Estimates for ideal, clean interfaces

Calculations on a film of cubic YB₆ (110) on bcc W (110) with ML-predicted r2SCAN+rVV10 yield a W_sep of 4.16 J/m².
With ML-predicted r2SCAN+rVV10, we obtain for a film of orthorhombic FeSe₂ (101) on tetragonal MgSiAs₂ (101) a W_sep of 0.74 J/m².
Calculations on a film of cubic CaS (100) on orthorhombic LaAsTe (001) with ML-predicted r2SCAN+rVV10 yield a W_sep of 0.83 J/m².
With ML-predicted r2SCAN+rVV10, we obtain for a film of trigonal Ti₃O (0001) on orthorhombic PdGe (101) a W_sep of 3.86 J/m².